Zr in P6/mmm, no. 191, Sb as a dilute alloying solute | ML-DFT-r2SCAN | heat of solution from its element: -1.50 eV
Sb in R-3m, no. 166, Be as a dilute alloying solute | ML-r2SCAN+rVV10 | heat of solution from its element: 1.11 eV
Ir in Fm-3m, no. 225, Mn as a dilute alloying solute | ML-DFT-r2SCAN | heat of solution from its element: -0.92 eV
Mo in Im-3m, no. 229, Rh as a dilute alloying solute | ML-DFT-r2SCAN | heat of solution from its element: 0.60 eV